Estimated by a model fitted to DFT

Crystal & Space group & Case & Functional & Remark & Result \\
\hline
monoclinic Ga2O3 & - & Li_i-N_i pair & surrogate HSE & shallow levels aren't counted & transition level below conduction band (+1/0) 2.06 eV \\
theta-Al2O3 & C2/m, no. 12 & Cu_Al-Ge_Al pair & ML-predicted HSE & shallow levels aren't counted & transition level below conduction band (-1/-3) 0.49 eV \\
monoclinic HfO2 & - & Mg_Hf-Na_Hf pair & ML-predicted HSE & shallow levels aren't counted & transition level below conduction band (-3/-5) 3.23 eV \\
argutite (GeO2) & - & Na_Ge-C_i pair & ML-HSE & shallow levels aren't counted & transition level below conduction band (+1/-1) 1.79 eV \\